C20H30P4O10 (P-1) by ML-r²SCAN + spin-orbit coupling → SOC-induced valence-band spin splitting 0.0 meV
CH3KO4S (P21/c) by ML-r²SCAN+rVV10 shifted to the HSE06 gap → predicted onset energy in excess of the band gap Eg 0.58 eV
SrYSiIr2 (R-3m) by ML-DFT (r2SCAN) → interband ε2 at 1 eV 20
Hf11Sc3PoC3N11 (Pm-3m) by ML-DFT (r2SCAN) → interband ε2 at 0.75 eV 37
Ca3Fe4Cu2 (Fd-3m) by ML-DFT (r2SCAN) → interband ε2 at 2 eV 14
Li4Ga2H16CN10 (P2/m) by ML-r²SCAN + spin-orbit coupling → spin-splitting coefficient αCB 0.000 eV Å
Co2TaCuRu (P4/mmm) by ML-DFT (r2SCAN) → interband ε2 at 1.5 eV 38
Fe2Al3Ti5N10 (P3m1) by ML-DFT (r2SCAN) → volume-normalized absorption cross section of a small nanosphere in water (700–1350 nm) 10 μm²/μm³
Cu2AsSe2S (Cmc21) by ML-r²SCAN+rVV10 → SOC-corrected cohesive energy 3.4 eV per atom
NaRuI4 (Pnma) by ML-r²SCAN+rVV10 shifted to the HSE06 gap → static index of refraction (electronic only) 2.6
YAl(BO3)2 (R-3) by ML-DFT (r2SCAN) → minimum lattice thermal conductivity κ_min 2.2 W/(m K)
Zr4Al13Ga3FePt (P31m) by ML-DFT (r2SCAN) → volume-normalized absorption cross section of a small nanosphere in water (700–1350 nm) 4.1 μm²/μm³
SrAu5 (R32) by ML-DFT (r2SCAN) → density of states at the Fermi level 0.29 per eV per atom
HgAl4As4S (R3m), at 300 K by ML-r²SCAN+rVV10 → 90% thermal conductivity accumulation frequency 163 cm^-1
BaFeIO6 (P312) by ML-DFT (r2SCAN) → effective mass of holes in the a–b plane 12 m₀
Ba3GeO4 (P3) by ML-DFT (r2SCAN) → calculated density 5.5 g/cc
Yb9MgIn4Pt17 (Imm2) by ML-DFT (r2SCAN) → spectral width of the indefinite-permittivity range 0.00 eV
Rb4Br3Cl (Cmmm) by ML-r²SCAN + spin-orbit coupling → spin-splitting coefficient αCB 0.000 eV Å
Ag4TiS4 (I-42m) by ML-DFT (r2SCAN) → effective mass of holes in the a–b plane 1.1 m₀
C7H5IO (P212121) by ML-r²SCAN + spin-orbit coupling → SOC-induced valence-band spin splitting 4.9 meV
ZrV7B4P4 (Cmcm) by ML-DFT (r2SCAN) → absolute spin polarisation at the Fermi level 1 %
PuFeTe2 (Cmcm) by ML-DFT (r2SCAN) → Js 0.20 T
Ag4Zn (I4/m) by ML-DFT (r2SCAN) → unscreened free-electron (Drude) plasma energy 9.0 eV
La2Ru4PtGe3 (P-4m2) by ML-DFT (r2SCAN) → average speed of sound 2.6 km/s
Ca4AsCl5 (C2/m) by ML-DFT (r2SCAN) → electron-polaron binding energy Eb 85 meV
Zr2CoRuSi2 (P-4m2) by ML-DFT (r2SCAN) → E 232 GPa
WNi4Pt5 (P4/mmm) by ML-DFT (r2SCAN) → elastic constant C66 78 GPa
Tb3CuGeSe7 (P63) by ML-r²SCANh (remark: 4f levels left out) → predicted lowest direct bandgap 2.3 eV
Mg2Ta2O5 (P-3m1) by ML-DFT (r2SCAN) → longitudinal wave velocity 6.4 km/s
BiNi2O2(AsO4) (Pnma) by ML-DFT (r2SCAN) → energy difference from the first conduction band to the next with the same spin 0.0 eV
SnRhSi2 (Pnma) by ML-DFT (r2SCAN) → highest phonon frequency ω_max 406 cm^-1
KSn2F5 (P42/nbc) by ML-DFT (r2SCAN) → c-axis hole effective mass 2.4 m₀